InVNi₂ in I4/mmm by ML-DFT-r2SCAN → mean interband ε2 from 800 to 2500 nm 35.5
Co₂Ga₂V₃Al in Fd3̄m by ML-DFT-r2SCAN → net moment 0.074 μB per atom
Ca3Mg3As2PF3 in P4/nmm by ML-DFT-r2SCAN → Debye temperature 434 K
CoP₂O₄ in I4₁md, 300 K by ML-r2SCAN+U → median free path (heat carriers) 18.1 nm